According to ML-r²SCAN, the crystalline Mo3SnC4–a-HfSiO4 interface (remark: a learned potential made the glass; this method failed a lab check) has an effective work function (EWF) of 4.51 eV.